According to ML-HSE06 + spin-orbit coupling, In0.125Ga0.875As0.625P0.375/Ge on In0.625Al0.375As(001) (remark: this method failed a lab check) has an electron barrier from the first layer into the second of -0.17 eV.
At the ML-HSE06 + spin-orbit coupling level, the junction between AlSb and InxAl1−xAs (x = 0.625), pseudomorphic on InP(001) (remark: this method failed a lab check) shows an electron barrier from the first layer into the second of -0.55 eV.